Estimates from a network trained on simulations for real and hypothetical materials

Calculations on Ag6 Se14 Ta1 Te3 V1 (No. 146) with ML-r2SCAN + SOC yield a conduction-band spin splitting of 5.2 meV. Calculations on In(101) in contact with rutile-type OsO$_2$(110) with ML-r2SCAN+rVV10 (remark: this method failed a lab check) yield a contact angle of 0 °. Calculations on ordered BaAl$_{2.5}$Ga$_{2.5}$Zn$_2$ (No. 12) with ML-r²SCAN yield a V/N of 20.2 Å3/atom. With ML-r2SCAN+rVV10 with HSE06 band edges, we obtain for orthorhombic Sb$_2$Se$_3$(100)/cubic SiC$_2$N$_4$(100) a ΔE$_c$ (Sb$_2$Se$_3$ relative to SiC$_2$N$_4$) of -2.67 eV.